Neural-network predictions for real and hypothetical materials (not calculations)

ML-r²SCAN+U gives V₃As₇O₁₄ (space group Cc, monoclinic) a Poisson ratio of 0.26.
ML-r²SCAN+rVV10 shifted to the HSE06 gap gives AuCu₃Zn₄La₄Se₁₂ (space group Cm, monoclinic) a refractive index at 589 nm (along c) of 3.2.